Estimates from a network trained on simulations for possibly hypothetical materials

## TiO2(100) (P4_2/mnm)/rhombohedral SrCO3(10-11) heterojunction
ML-r2SCAN+rVV10 with HSE06 band edges results
band offset VBM(TiO2) − VBM(SrCO3): -0.24 eV

## orthorhombic Al1 Cr1 O4 Zn1 in Imma, no. 74
ML-HSE06 results
high-frequency relative permittivity: 3.71

## monoclinic Ca1 Mg3 Y4 in Pc, no. 7
ML-r²SCAN results
predicted band gap Eg: 0.00 eV

## tetragonal Ni2 O5 S1 in I4_1/amd, no. 141
ML-r2SCAN+U results
hole effective mass: 3.5 m_e

## Y3Al5O12(110)/AlAs(110) heterojunction
ML-r2SCAN+rVV10 with HSE06 band edges results
band offset VBM(Y3Al5O12) − VBM(AlAs): -3.29 eV

## InAs/In0.1875Al0.8125Sb on InP(001)
ML-HSE06 + spin-orbit coupling results
remark: this method failed a lab check
band offset VBM(InAs) − VBM(In0.1875Al0.8125Sb): -0.46 eV

## In0.375Ga0.625As0.875Sb0.125/In0.25Al0.75As0.4375Sb0.5625 on MgS0.3125Se0.6875(001)
ML-HSE06 + spin-orbit coupling results
remark: this method failed a lab check
band offset VBM(In0.375Ga0.625As0.875Sb0.125) − VBM(In0.25Al0.75As0.4375Sb0.5625): -0.10 eV

## monoclinic As2 Ba1 O8 Zn2 in P2_1/c, no. 14, Mo on the As site
ML-HSE06 results
remark: further charges may be stable
(+1/0) charge transition level above the VBM: 4.05 eV

## Ba2Au3Al4Sn in P-4m2
ML-r²SCAN results
ΔHf: -0.59 eV atom⁻¹

## Cd0.9375Mg0.0625S/Hg0.375Zn0.125Mg0.5S, coherently strained to (001)-oriented GaP
ML-HSE06 + spin-orbit coupling results
remark: this method failed a lab check
band offset CBM(Hg0.375Zn0.125Mg0.5S) − CBM(Cd0.9375Mg0.0625S): 0.09 eV

## PbZr0.25Sn0.75O3/BaTiO3 on LaGaO3(001)
an ML model of a dielectric-dependent hybrid + spin-orbit coupling results
remark: this method failed a lab check
band offset CBM(BaTiO3) − CBM(PbZr0.25Sn0.75O3): -0.57 eV

## orthorhombic Hf1 Sn2 in Cmcm, no. 63
ML-r²SCAN results
bulk modulus B: 92 GPa

## Cu(100)/TaRu(101) junction
ML-r2SCAN+rVV10 results
remark: this method failed a lab check
interfacial work of separation: 3.83 J m⁻²

## As63S9Sb28 glass
ML-r2SCAN with HSE06's shift results
remark: a learned potential made the glass; this method failed a lab check
predicted optical band gap Eg from the Tauc plot: 0.50 eV

## I-42d AgGaTe2(101) on I41/a SrMoO4(101), fit 2
ML-r2SCAN+rVV10 with HSE06 band edges results
band offset VBM(AgGaTe2) − VBM(SrMoO4): 2.93 eV

## monoclinic O8 P2 Rb1 V1 in P2_1/c, no. 14, Ge on the vanadium site
ML-HSE06 results
remark: further charges may be stable
(0/−1) charge transition level above the VBM: 2.15 eV

## interface between Ag(111) and spinel-type MgAl2O4(001)
ML-r2SCAN+rVV10 with HSE06 band edges results
n-type Schottky barrier height: 3.26 eV

## orthorhombic La1 N6 Nb1 Ta2 in Pnma, no. 62
ML-r2SCAN+rVV10 results
electron effective mass m*: 0.67 m_e

## orthorhombic scandium vanadate in Pbcn, no. 60, vanadium antisite on the Sc site
ML-HSE06 results
remark: further charges may be stable
(0/−1) charge transition level above the VBM: 3.21 eV

## SiO2-K2O-P2O5 glass (19.9 mol% K2O and 12.6 mol% P2O5, balance SiO2)
ML-r2SCAN+rVV10 results
remark: a learned potential made the glass
Young's modulus (Y): 35.2 GPa

## monoclinic Mg1 Se2 Zn1 in Cm, no. 8, evaluated at temperature T = 300 K
ML-r2SCAN+rVV10 results
monoisotopic lattice thermal conductivity: 12.4 W/m-K

## Si0.66Hf0.28Mg0.06OxNy glass (N/(N+O) = 0.06)
ML-r2SCAN with HSE06's shift results
remark: a learned potential made the glass; this method failed a lab check
predicted optical band gap Eg from the Tauc plot: 5.59 eV

## BaHfSe3 in C2221
ML-r2SCAN+rVV10 results
predicted band gap Eg: 0.47 eV

## tetragonal Al2 Bi2 F2 O6 Sn1 in I4_1/amd, no. 141, O antisite on the F site
ML-HSE06 results
remark: further charges may be stable
(0/−1) charge transition level above the VBM: 0.66 eV